Q: What does ML-r2SCAN+rVV10 give for In2AuRh in Cmcm?
A: The energy of formation is -0.3 eV per atom.

Q: What does ML-r2SCAN give for ZnCuRhCo in I-4m2?
A: The energy of formation is -0.1 eV per atom.

Task: estimate the ML-r2SCAN result for FeCu3CaSi in P2/m.
Answer: energy of formation -0.2 eV per atom

Q: What does ML-r2SCAN+rVV10 give for ZrHf2Se in Cmcm?
A: The energy of formation is -0.7 eV per atom.